Estimates, from a fitted model

Table. ML-estimated volume per atom V₀ [Å³ per atom].
K₃Te₄H₈Pd₅O₂₄ (Pmmn, orthorhombic): 12.54
GdRu₁.₉₆Ir₀.₀₄Si₂ (I4/mmm, tetragonal): 16.57
BaSbPd₀.₄Pt₀.₆: 29.0
GeHo2SeTe4 (Pbcm): 28.4
GeMnBO₄: 10.61
Cs₃Ga₃As₄: 31.6
GaAsH₁₀C₂: 11.08
Na6NiS4: 21.8
RbCoP₃O₉: 13.97
Ba₅Cd₃ (I4/mcm, tetragonal): 44.6
Pb₃Ni₈: 13.84
Na₃Nb₄P₄O₂₂: 13.25
ordered Na₂Mg₀.₅Cd₀.₅N₂O₅: 13.19
Eu2AlO4H: 12.73
Ba₄GaCN₅: 19.48
AlMo₂O₅F: 10.80
Ta₃FeSn₂O₁₂: 11.84
MnVTaO₆: 11.74
Na₃SBr (Pm3̄m, cubic): 24.7
CaAuCu₄: 15.44
VGe2Sn0.2Sb0.8: 18.15
MgPdCl₄: 23.5
H₁₀WF₂S₄N₂: 12.20
Na₂Mo₄O₁₃ (P2₁, monoclinic): 13.62
Na₂B₃PO₈: 10.58
ZnH₅V₄Br₄O₂: 15.16
SbSSe₂F₆: 19.35
CsH₅Hg₃Pb₃OI₇ (P1̄, triclinic): 29.3
P₆Cu₂Ga₅O₂₄ (P1̄, triclinic): 12.05
Cs₂Sr₂Si₄H₄O₁₃: 13.91
Sr₅Sm₈Ni₄O₂₁: 13.82
TeP₂O₃Br₈ (P1̄, triclinic): 28.3